Predictions of a model fitted to DFT

According to ML-r²SCAN+rVV10, CuAu(101) on ScB2(10−11) (aluminium diboride structure) (remark: this method failed a lab check) has a work of interfacial separation per unit area of 2.78 J/m².

At the ML-r2SCAN level, a film of CoW on a-HfO₂, interfacial oxygen 4.5 nm⁻² (remark: a learned potential made the glass; this method failed a lab check) shows an effective workfunction Φ_eff of 4.58 eV.

According to ML-HSE06, the (11-21) surface of Ba4Cd3F14 (space group P-62m) (from the bulk band edges) has an ionization potential of 8.74 eV.

At the ML-r2SCAN level, a (112)-oriented surface of tetragonal Mg₈PdIn₂ (space group I4/mmm) shows a workfunction of 3.77 eV.

According to ML-HSE06 + spin-orbit coupling, In0.25Al0.75As/Al0.9375Ga0.0625As on In0.125Al0.875As(001) (remark: this method failed a lab check) has a CBO (Al₀.₉₃₇₅Ga₀.₀₆₂₅As relative to In₀.₂₅Al₀.₇₅As) of -0.13 eV.

According to ML-r²SCAN+rVV10 with HSE06 band edges, the CrB-type TaB(001)/tetragonal BaAu₂O₄(110) interface (remark: this method failed a lab check) has an n-type barrier height of 1.13 eV.

According to ML-r2SCAN, Al-Te-Si-O glass (cation ratio Al:Te:Si = 52:32:16) (remark: a learned potential made the glass) has a zero-frequency dielectric constant of 9.7.

According to ML-r²SCAN+rVV10 with HSE06 band edges, the fcc Cu(100)/cubic Ca₃SnO(110) interface (remark: this method failed a lab check) has an n-type barrier height of 0.66 eV.

According to ML-r²SCAN+D3, silicon-tellurium-selenium glass (11 at.% Si, 65 at.% Te and 24 at.% Se) (remark: a learned potential made the glass) has a formation energy per atom (ΔE_f) of -0.01 eV/atom.

According to ML-HSE06 on a learned potential's paths, vacancy-mediated O self-diffusion in rhombohedral Ca₂Hf₇O₁₆ (space group R3̄) (ion charge: -2, path: the easiest) has an E_m of 0.80 eV.

According to ML-HSE06 + spin-orbit coupling, a Si₀.₀₃₁₂₅Ge₀.₈₇₅Sn₀.₀₉₃₇₅/In₀.₅Al₀.₅P heterostructure, strained to Si (001) (remark: this method failed a lab check) has a VBO (Si₀.₀₃₁₂₅Ge₀.₈₇₅Sn₀.₀₉₃₇₅ relative to In₀.₅Al₀.₅P) of 1.52 eV.

According to ML-r²SCAN+U, K3Mn(AsO4)2 (space group P-1) has an average electron effective mass of 9.2 mₑ.